Estimated by a model fitted to DFT

Q: What does ML-r²SCAN+rVV10 give for Tc(0001) (P6$_3$/mmc) on top of ZrSe$_3$(001) (P2$_1$/m) (remark: this method failed a lab check: work of separation)?
A: The work of interfacial separation is 1.8 J/m².

Q: What does ML-r²SCAN+rVV10 give for Pnnm RuSb2(010) on Pnma BiCuS2(001)?
A: The work of interfacial separation is 0.4 J/m².

Task: estimate the ML-r²SCAN+rVV10 result for Pm-3m NbRh3(110) on Immm Na2PtO2(001) (remark: this method failed a lab check: work of separation).
Answer: work of interfacial separation 1.3 J/m²

Q: What does ML-r²SCAN+rVV10 give for Pt(110) (Fm$\bar{3}$m) on top of Sr$_3$Ti$_2$O$_7$(001) (I4/mmm) (remark: this method failed a lab check: work of separation)?
A: The work of interfacial separation is 1.9 J/m².

Task: estimate the ML-r²SCAN+rVV10 result for P-3m1 SiTe2(0001) on Fm-3m CaF2(111) (remark: this method failed a lab check: work of separation).
Answer: work of interfacial separation 0.2 J/m²

Q: What does ML-r²SCAN+rVV10 give for Zr(10$\bar{1}$0) (P6$_3$/mmc) on top of MgH$_2$(110) (P4$_2$/mnm) (remark: this method failed a lab check: work of separation)?
A: The work of interfacial separation is 2.3 J/m².

Q: What does ML-r²SCAN+rVV10 give for Im-3m Ta(110) on Pnma NiGe(011)?
A: The work of interfacial separation is 3.7 J/m².

Q: What does ML-r²SCAN+rVV10 give for Fe$_3$C(010) (Pnma) on top of SrMg$_2$As$_2$(10$\bar{1}$1) (P$\bar{3}$m1) (remark: this method failed a lab check: work of separation)?
A: The work of interfacial separation is 1.3 J/m².

Q: What does ML-r²SCAN+rVV10 give for P63/mcm Y5Si3(10-10) on P42/mnm TaO2(100)?
A: The work of interfacial separation is 2.2 J/m².

Q: What does ML-r²SCAN+rVV10 give for RbLuSe$_2$(11$\bar{2}$0) (R$\bar{3}$m) on top of KErS$_2$(0001) (R$\bar{3}$m)?
A: The work of interfacial separation is 0.4 J/m².

Q: What does ML-r²SCAN+rVV10 give for VIr$_3$(110) (Pm$\bar{3}$m) on top of Mg(0001) (P6$_3$/mmc)?
A: The work of interfacial separation is 3.7 J/m².

Q: What does ML-r²SCAN+rVV10 give for Pb(100) (Fm$\bar{3}$m) on top of Sb(01$\bar{1}$5) (R$\bar{3}$m)?
A: The work of interfacial separation is 0.6 J/m².

Task: estimate the ML-r²SCAN+rVV10 result for AgIn$_5$Se$_8$(001) (P$\bar{4}$2m) on top of BaHfN$_2$(001) (P4/nmm).
Answer: work of interfacial separation 0.8 J/m²

Task: estimate the ML-r²SCAN+rVV10 result for Al$_4$C$_3$(0001) (R$\bar{3}$m) on top of Ba$_5$Nb$_4$O$_{15}$(0001) (P$\bar{3}$m1).
Answer: work of interfacial separation 0.7 J/m²

Task: estimate the ML-r²SCAN+rVV10 result for Sn(101) (I4$_1$/amd) on top of Si(100) (Fd$\bar{3}$m) (remark: this method failed a lab check: work of separation).
Answer: work of interfacial separation 1.5 J/m²

Q: What does ML-r²SCAN+rVV10 give for YCuS$_2$(001) (Pnma) on top of Al$_6$Ge$_5$(11$\bar{2}$0) (R$\bar{3}$c)?
A: The work of interfacial separation is 0.8 J/m².

Task: estimate the ML-r²SCAN+rVV10 result for Pd(111) on RuSi(110) (caesium chloride structure) (remark: this method has passed no lab check, and failed one on pairs that react).
Answer: work of separation (WoS) 4.1 J/m²

Q: What does ML-r²SCAN+rVV10 give for MoO$_2$(001) (P4$_2$/mnm) on top of MgB$_4$(001) (Pnma) (remark: this method failed a lab check: work of separation)?
A: The work of interfacial separation is 2.3 J/m².

Task: estimate the ML-r²SCAN+rVV10 result for I4/mmm Pt2Si(101) on I-42d CaGeN2(110) (remark: this method failed a lab check: work of separation).
Answer: work of interfacial separation 2 J/m²

Task: estimate the ML-r²SCAN+rVV10 result for P63/mmc ZrNi3(0001) on F-43m AlP(111)B (remark: this method failed a lab check: work of separation).
Answer: work of interfacial separation 2.6 J/m²

Task: estimate the ML-r²SCAN+rVV10 result for Rb2PtCl6(100) on Sr4As2O(001).
Answer: work of interfacial separation 0.3 J/m²

Q: What does ML-r²SCAN+rVV10 give for CoGa$_3$(111) (P4$_2$/mnm) on top of KYS$_2$(10$\bar{1}$4) (R$\bar{3}$m) (remark: this method failed a lab check: work of separation)?
A: The work of interfacial separation is 0.7 J/m².

Q: What does ML-r²SCAN+rVV10 give for IrO$_2$(110) (P4$_2$/mnm) on top of YGe$_3$(010) (Cmcm)?
A: The work of interfacial separation is 3.8 J/m².

Task: estimate the ML-r²SCAN+rVV10 result for TiSb$_2$(101) (I4/mcm) on top of CuAl$_2$(110) (I4/mcm).
Answer: work of interfacial separation 1.6 J/m²

Task: estimate the ML-r²SCAN+rVV10 result for GaP(110) (F$\bar{4}$3m) on top of Y$_2$O$_3$(110) (Ia$\bar{3}$).
Answer: work of interfacial separation 1.5 J/m²

Q: What does ML-r²SCAN+rVV10 give for Pb(001) bonded to Ta-terminated ε-TaN-structured TaN(0001) (remark: this method has passed no lab check, and failed one on pairs that react)?
A: The work of separation (WoS) is 3 J/m².

Task: estimate the ML-r²SCAN+rVV10 result for GeSe(100) (Pnma) on top of AgCoO$_2$(0001) (P6$_3$/mmc).
Answer: work of interfacial separation 1.3 J/m²

Task: estimate the ML-r²SCAN+rVV10 result for Pm-3n V3Si(110) on P6/mmm NbB2(0001).
Answer: work of interfacial separation 6.3 J/m²

Q: What does ML-r²SCAN+rVV10 give for NdOBr(001) (P4/nmm) on top of CdS(10$\bar{1}$0) (P6$_3$mc)?
A: The work of interfacial separation is 0.3 J/m².

Task: estimate the ML-r²SCAN+rVV10 result for BaNb$_4$O$_6$(001) (P4/mmm) on top of ZnTe(100) (F$\bar{4}$3m) (remark: this method failed a lab check: work of separation).
Answer: work of interfacial separation 1.1 J/m²

Q: What does ML-r²SCAN+rVV10 give for Zr(0001) on YTaO4(−111) (M′-fergusonite structure) (remark: this method failed a lab check: a work of adhesion's change between two substrates)?
A: The work of separation (WoS) is 2 J/m².

Task: estimate the ML-r²SCAN+rVV10 result for Sr$_2$Si(001) (Pnma) on top of AlGaN$_2$(010) (Pmc2$_1$) [wurtzite (10-10)].
Answer: work of interfacial separation 1.5 J/m²